ML estimates for materials that may not exist.

a (100)-oriented Ba₄GeSe₅ surface (space group I4) (from the bulk band edges) was studied in ML-HSE06 hybrid DFT, where its ionization energy equals 4.76 eV. a (001)-oriented Sr₂ZnF₆ surface (space group Cmce) (from the bulk band edges) was studied in ML-HSE06 hybrid DFT, where its ionization energy equals 8.98 eV.